{"formula": "glassy Zn0.73Bi0.27O1.13", "xc": "ML-DFT (r2SCAN)", "remark": "a learned potential made the glass", "static dielectric constant ε0": 17.1}
{"formula": "glassy Sn0.61Ge0.31Zn0.08O1.92", "xc": "ML-DFT (r2SCAN)", "remark": "a learned potential made the glass", "static dielectric constant ε0": 12.8}
{"formula": "glassy Ti0.51Si0.21Nb0.2Ta0.08O2.14", "xc": "ML-DFT (r2SCAN)", "remark": "a learned potential made the glass", "static dielectric constant ε0": 18.0}
{"formula": "glassy Si0.82Nb0.12Ti0.06Ox", "xc": "ML-DFT (r2SCAN)", "remark": "a learned potential made the glass", "static dielectric constant ε0": 4.91}
{"formula": "glassy Si0.62Ti0.31Zn0.07O1.93", "xc": "ML-DFT (r2SCAN)", "remark": "a learned potential made the glass", "static dielectric constant ε0": 7.11}
{"formula": "amorphous Ti64Bi16Nb11Te9 oxide", "xc": "ML-DFT (r2SCAN)", "remark": "a learned potential made the glass", "static dielectric constant ε0": 29.9}
{"formula": "glassy La0.67Li0.18Sr0.15O1.25", "xc": "ML-DFT (r2SCAN)", "remark": "a learned potential made the glass", "static dielectric constant ε0": 22.5}
{"formula": "glassy Te0.36Sb0.32Ge0.32", "xc": "ML-DFT (r2SCAN)", "remark": "a learned potential made the glass", "static dielectric constant ε0": 38.6}
{"formula": "amorphous Si68Zr32 oxide", "xc": "ML-DFT (r2SCAN)", "remark": "a learned potential made the glass", "static dielectric constant ε0": 7.09}
{"formula": "glassy Ba0.45Si0.38Mg0.17O1.38", "xc": "ML-DFT (r2SCAN)", "remark": "a learned potential made the glass", "static dielectric constant ε0": 11.2}
{"formula": "glassy Te-La (30 at.% La, balance Te)", "xc": "ML-DFT (r2SCAN)", "remark": "a learned potential made the glass", "static dielectric constant ε0": 26.2}
{"formula": "melt-quenched amorphous WO3/Ga2O3-doped SnO2 (14.1 mol% WO3 and 8.1 mol% Ga2O3)", "xc": "ML-DFT (r2SCAN)", "remark": "a learned potential made the glass", "static dielectric constant ε0": 14.1}
{"formula": "glassy Pb0.54Ta0.46O1.69", "xc": "ML-DFT (r2SCAN)", "remark": "a learned potential made the glass", "static dielectric constant ε0": 21.8}
{"formula": "glassy Sn0.63In0.26Mg0.11O1.76", "xc": "ML-DFT (r2SCAN)", "remark": "a learned potential made the glass", "static dielectric constant ε0": 14.7}
{"formula": "amorphous Zr39Se35Te26", "xc": "ML-DFT (r2SCAN)", "remark": "a learned potential made the glass", "static dielectric constant ε0": 21.9}
{"formula": "amorphous Zn75Ge10Al8W7 oxide", "xc": "ML-DFT (r2SCAN)", "remark": "a learned potential made the glass", "static dielectric constant ε0": 12.5}
{"formula": "glassy barium titanium oxynitride (Ba0.83Ti0.17O1.051N0.079)", "xc": "ML-DFT (r2SCAN)", "remark": "a learned potential made the glass", "static dielectric constant ε0": 17.4}
{"formula": "amorphous Si71Ca29 oxynitride with 63% N", "xc": "ML-DFT (r2SCAN)", "remark": "a learned potential made the glass", "static dielectric constant ε0": 9.9}
{"formula": "amorphous Zr86Ga14 oxide", "xc": "ML-DFT (r2SCAN)", "remark": "a learned potential made the glass", "static dielectric constant ε0": 22.3}
{"formula": "glassy Ge0.39S0.32As0.29", "xc": "ML-DFT (r2SCAN)", "remark": "a learned potential made the glass", "static dielectric constant ε0": 17.1}
{"formula": "glassy Sn0.56Al0.25Ga0.19O1.78", "xc": "ML-DFT (r2SCAN)", "remark": "a learned potential made the glass", "static dielectric constant ε0": 12.8}
{"formula": "glassy Hf0.41Nb0.33Sr0.26O1.9", "xc": "ML-DFT (r2SCAN)", "remark": "a learned potential made the glass", "static dielectric constant ε0": 17.3}
{"formula": "amorphous Ge82Mg18 oxide", "xc": "ML-DFT (r2SCAN)", "remark": "a learned potential made the glass", "static dielectric constant ε0": 7.39}
{"formula": "glassy Hf0.53Nb0.33Sr0.14O2.03", "xc": "ML-DFT (r2SCAN)", "remark": "a learned potential made the glass", "static dielectric constant ε0": 18.7}
{"formula": "melt-quenched amorphous SnO2-Ga2O3-In2O3-ZnO (17.3 mol% ZnO, 12.3 mol% Ga2O3 and 11.1 mol% In2O3, balance SnO2)", "xc": "ML-DFT (r2SCAN)", "remark": "a learned potential made the glass", "static dielectric constant ε0": 14.4}
{"formula": "glassy Ta0.73Hf0.17Y0.1O2.31", "xc": "ML-DFT (r2SCAN)", "remark": "a learned potential made the glass", "static dielectric constant ε0": 18.6}
{"formula": "glassy Al0.47Zr0.45Ba0.08O1.69", "xc": "ML-DFT (r2SCAN)", "remark": "a learned potential made the glass", "static dielectric constant ε0": 15.3}
{"formula": "amorphous Al61Si39 oxynitride with 37% N", "xc": "ML-DFT (r2SCAN)", "remark": "a learned potential made the glass", "static dielectric constant ε0": 8.3}
{"formula": "glassy Sn0.46In0.43Mg0.11O1.68", "xc": "ML-DFT (r2SCAN)", "remark": "a learned potential made the glass", "static dielectric constant ε0": 15.1}
{"formula": "glassy Te0.55Si0.36S0.09", "xc": "ML-DFT (r2SCAN)", "remark": "a learned potential made the glass", "static dielectric constant ε0": 9.5}
{"formula": "glassy Ge0.66Ga0.34O1.83", "xc": "ML-DFT (r2SCAN)", "remark": "a learned potential made the glass", "static dielectric constant ε0": 7.8}
{"formula": "glassy silicon aluminum oxynitride (Si0.9Al0.1O0.532N0.945)", "xc": "ML-DFT (r2SCAN)", "remark": "a learned potential made the glass", "static dielectric constant ε0": 7.30}